the CuPt3Cr4 (0 1 2) surface (Pm) was studied in ML-r2SCAN meta-GGA, where its ΔE_H* (r2SCAN) equals -0.73 eV. Within ML-RPBE, the Fe3Ba7O2 (0 1 0) surface (Cmmm) is found to have a DFT (RPBE) adsorption energy for H* of -0.55 eV.